Values estimated by a neural network for materials that may not exist:

crystal & symmetry & system & theory & remark & result \\
\hline
Bi$_8$MoW$_3$Cl$_8$O$_{20}$(20-1) & C2/m, #12 & - & ML-r²SCAN & - & surface energy 0.32 J/m2 \\
SiAlTaO$_x$N$_y$ glass (Si:Al:Ta = 43:32:25, O:N = 92:8) & - & - & an ML model of a learned potential & - & density 3.83 g/cm³ \\
La12TiCo6 & P63mc & - & ML-r²SCAN & - & plasma frequency 1.66 eV \\
Zr$_{0.77}$Ta$_{0.14}$Ge$_{0.05}$Te$_{0.04}$O$_{2.07}$ glass & - & - & ML-r2SCAN+rVV10 & a learned potential made the glass & Young's modulus 125 GPa \\
ScIn$_2$Co$_5$ & P6/mmm, #191 & - & ML-r²SCAN & - & shear modulus 44.5 GPa \\
Mn$_4$Fe$_5$ & P-1, #2 & - & ML-r²SCAN & - & bulk modulus 112 GPa \\
double-layer Pt$_2$SbTe$_2$ & - & - & ML-r2SCAN+rVV10 & this method failed a lab check & work of separation 0.559 J/m² \\
InSiSnTe$_4$Pd & C2/m, #12 & - & ML-r²SCAN & - & electronic permittivity by r2SCAN 15.3 \\
TiN(001) on MgAl2O4(001) (spinel structure) & - & - & ML-r2SCAN+rVV10 & this method failed a lab check & work of separation 1.03 J/m² \\
1L InSe/Pd(110) interface & - & - & ML-r2SCAN+rVV10 & - & unrelaxed work of separation 1.36 J/m² \\
amorphous Fe78B13Si9 & - & - & ML-r²SCAN & a learned potential made the glass & density 7.16 g/cm³ \\
amorphous SiO$_2$/HfO$_2$ with a mixed-oxide dipole layer (75% Ga, 25% Y) & - & - & ML-r²SCAN & a learned potential made the glass; this method failed a lab check; the HfO2 is largely crystalline & threshold shift -0.034 V \\
Ge$_{0.14}$Si$_{0.07}$Te$_{0.61}$Se$_{0.18}$ glass & - & - & ML-r2SCAN+D3 & a learned potential made the glass & predicted gap without tail states 1.11 eV \\
NaInSe$_2$ & I4$_1$/amd, #141 & - & ML-r²SCAN & - & electron effective mass 0.235 m_e \\
orthorhombic KCuO$_2$(110) on top of rhombohedral Sb$_2$Te$_3$(0001) & - & - & ML-r2SCAN+rVV10 with HSE06 band edges & - & valence offset (film less substrate) -1.14 eV \\
Mn$_7$Zn$_{16}$CdF$_{48}$ & P4$_2$/mnm, #136 & - & ML-r2SCAN+U & without LO-TO splitting & highest zone-center phonon 520 cm-1 \\
Ag$_2$CdSiSe$_2$S$_2$ & C2, #5 & Cr atom occupying a Si lattice site (CrSi) & ML-r2SCAN with HSE06 band edges & further charges may be stable & transition level above valence band (0/-1) 1.19 eV \\
Pd(001) on MoB2(10−14) (rhombohedral MoB2 structure) & - & - & ML-r2SCAN+rVV10 & this method failed a lab check & work of separation 4.07 J/m² \\
barium cadmium tantalate (Ba$_3$CdTa$_2$O$_9$) & P-3m1, #164 & - & ML-r2SCANh & - & electronic permittivity 4.17 \\
ZrHf4C5 & I4/m & - & ML-r²SCAN & - & bulk modulus 244 GPa \\
Ba$_3$Ag$_5$ & Cmcm, #63 & interstitial Ag diffusion, path: the easiest & ML-r2SCAN on a learned potential's paths & - & migration barrier 0.28 eV \\
Zr$_3$Mo on top of amorphous SiO$_2$ & - & - & ML-r²SCAN & a learned potential made the glass & unrelaxed work of separation 2.97 J/m² \\
strontium orthogermanate (Sr$_2$GeO$_4$) & Fddd, #70 & Cl atom occupying an O lattice site (ClO) & ML-r2SCAN with HSE06 band edges & further charges may be stable & transition level above valence band (+1/0) 3.99 eV \\
BaBi2Nb2O9 & Cmc21 & - & ML-r²SCAN & - & electronic permittivity 5.44 \\
FeNi3IrRu3Au16 & P4/mmm & - & ML-PBEsol & - & bulk modulus 190 GPa \\
RhTe/6H-SiC(0001) Schottky contact & - & - & ML-r2SCAN with HSE06 band edges & this method failed a lab check & electron barrier 0.81 eV \\
(C6H10As2)Cl2 & P-1 & - & ML-r2SCAN+rVV10 & - & hole mass 3.4 m_e \\
Al$_2$BiSb & I-42d, #122 & O atom occupying a Sb lattice site (OSb), at the defect's most favorable μ limit & ML-r2SCAN+rVV10 with HSE06 band edges & further charges may be stable & formation energy with Fermi level in mid gap 3.25 eV \\
La$_2$CuSbS$_5$ & Ima2, #46 & interstitial Ni (Ni$_{\mathrm{i}}$) & an ML model of the study of a defect (r2SCAN+rVV10, against HSE06's band edges) & further charges may be stable & defect's formation energy in mid-gap, under the growth that favours it 1.18 eV \\
LaNiGe$_2$ & Cmcm, #63 & pair of Ge_Ni and Ni_Ge antisite defects, charge: 0 & ML-r²SCAN & - & energy to exchange two nearby atoms 1.14 eV \\
Ca4In(SH)S5 & R-3m & S migration by the vacancy mechanism, charge: -2, path: the easiest & ML-r2SCAN+rVV10 on a learned potential's paths & - & migration barrier 0.92 eV \\
La$_2$TiO$_5$ & Pnma, #62 & - & ML-r²SCAN & - & static dielectric constant 25.0 \\